Estimated by a model fitted to DFT

Q: What does ML-r2SCAN+rVV10 give for PdTe₂(0001) [P3̄m1] on Zr₅Al₃C(0001) [P6₃/mcm]?
A: The work of separation is 2.51 J m⁻².

Q: What does ML-r2SCAN+rVV10 give for Au(100) [Fm3̄m] on Pb₂ZrTiO₆(110) [I4mm] [perovskite (100)] (remark: this method failed a lab check: work of separation)?
A: The work of separation is 1.03 J m⁻².

Task: estimate the ML-r2SCAN+rVV10 result for TiC(100) [Fm3̄m] on FeRh(111) [Pm3̄m].
Answer: work of separation 3.42 J m⁻²

Task: estimate the ML-r2SCAN+rVV10 result for HfO₂(101) (tetragonal zirconia structure) with a Ca(001) overlayer (remark: this method failed a lab check: a work of adhesion's change between two substrates).
Answer: work of separation 1.24 J m⁻²

Task: estimate the ML-r2SCAN+rVV10 result for RuAl(100) [Pm3̄m] on K₂MgH₄(001) [I4/mmm] (remark: this method failed a lab check: work of separation).
Answer: work of separation 1.34 J m⁻²

Task: estimate the ML-r2SCAN+rVV10 result for TiTc(100) [Pm3̄m] on Ta₂C(0001) [P3̄m1].
Answer: work of separation 5.6 J m⁻²

Q: What does ML-r2SCAN+rVV10 give for LiF(110) (rock salt structure) with an Au(111) overlayer (remark: this method failed a lab check: a work of adhesion's change between two substrates)?
A: The work of separation is 0.45 J m⁻².

Task: estimate the ML-r2SCAN+rVV10 result for YCu₅(101̄0) [P6/mmm] on Nb₃Si(100) [P4₂/n].
Answer: work of separation 3.23 J m⁻²